ML-estimated bandgap of NaY(TeO3)2 is 3.87 eV at RT.
Cr0.8Re0.2O2 displays an ML-estimated low-frequency dielectric constant of 19.2.
The ML-estimated index of refraction exhibited by Li3Ca2NbN4 (lithium calcium niobium nitride) is 2.35.
K2Te0.95Ti0.05I6's ML-estimated band gap is 1.4 electron volts.